* amorphous Si57B22Ni21 oxide: ML-r2SCAN+rVV10 (remark: a learned potential made the glass) elastic modulus 55 GPa
* 4H SiC(0001)A on a SiO2(001) [I-42d] substrate, coincidence cell 3: ML-r2SCAN+rVV10 with HSE06 band edges valence-band offset (film minus the substrate) 2.91 eV
* interface of β-(AlxGa1−x)2O3 (x = 0.125) with β-AlxIn1−xGaO3 (x = 0.5), strained to β-Al0.5Ga1.5O3 (−201): an ML model of a dielectric-dependent hybrid with spin–orbit coupling (remark: this method failed a lab check) conduction-band offset (second layer minus the first layer) -0.14 eV
* LiCuCO3 (P2_1/c, #14): ML-r2SCAN and HSE06 high-frequency relative permittivity 2.99
* non-crystalline (SiO2)0.621(Y2O3)0.283(Al2O3)0.097: ML-HSE (remark: a learned potential made the glass) predicted band gap including tail states 5.69 eV
* chalcopyrite BeGeAs2, Ge vacancy migration, ion charge: 2, path: the easiest: ML-HSE06 on a learned potential's paths diffusion energy barrier 1.66 eV
* crystalline SrHfC2/amorphous Al2O3 interface: ML-r²SCAN (remark: a learned potential made the glass; this method failed a lab check) gate electrode EWF 3.42 eV
* Ba3RaPuTi4Al3F24 (P3m1): ML-r2SCAN+U (remark: without LO-TO splitting) maximum zone-center phonon frequency (no LO-TO splitting) 640 cm⁻¹
* Ag(001) on CoSi(110) (FeSi structure): ML-r2SCAN+rVV10 (remark: this method failed a lab check) ideal work of separation 2.11 J m-2
* Rb7AlAg5Ge7Cl29 (P-1, #2): ML-r2SCAN+rVV10 bulk modulus 17.7 GPa
* PuZnAsO(0001) (R-3m, #166): ML-r²SCAN ΔE_ads(NH3) at the r²SCAN level -0.78 eV
* BaWO4(001) [I4_1/a]/Sb(100) [Fd-3m] interface: ML-r2SCAN+rVV10 (remark: this method failed a lab check) ideal work of separation 0.36 J m-2
* interface of AlAs1−xSbx (x = 0.0625) with GaAs, strained to GaAs (110): ML-HSE06 with spin–orbit coupling (remark: this method failed a lab check) conduction-band offset (second layer minus the first layer) -0.04 eV
* LaB6(111) [Pm-3m] on top of NiCl2(0001) [R-3m]: ML-r2SCAN+rVV10 with HSE06 band edges (remark: this method failed a lab check) φBn 0.95 eV
* BaSO4 (Pnma, #62), H_i, at the chemical potential limit most favorable to the defect: ML-r2SCAN with HSE06 band edges (remark: further charges may be stable) defect formation enthalpy with the Fermi energy at midgap 1.82 eV
* Tl2AgNbS4 (Fddd), at 300 K: ML-r2SCAN+rVV10 isotopically pure κph 0.37 W/mK
* Bi2O2Se (P-3m1, #164): ML-HSE high-frequency relative permittivity 9.7
* 1L Sb2Te3 supported on PdTe2: ML-r2SCAN+rVV10 with HSE06 band edges (remark: this method failed a lab check) φBn 0.10 eV
* Nb2Se3(10-1) [P2_1/m] on top of NdCuS2(001) [P2_1/c]: ML-r2SCAN+rVV10 with HSE06 band edges (remark: this method failed a lab check; 4f levels left out) φBn 1.01 eV
* Sr2ZnSbP (Cmc2_1, #36): ML-r²SCAN bulk modulus 40.5 GPa
* Na2PbUSe4 (P-1): ML-r2SCAN+rVV10 bulk modulus 38.4 GPa
* Mn6C2N (P-31m), (10-11) surface: ML-r²SCAN specific surface energy 1.77 J m-2
* non-crystalline Si0.65Ta0.35O1.864N0.207: ML-r²SCAN (remark: a learned potential made the glass) ΔE_form -2.69 eV atom⁻¹
* Hf4Te3Se3 (Pm-3m, #221): ML-HSE predicted band gap 0.00 eV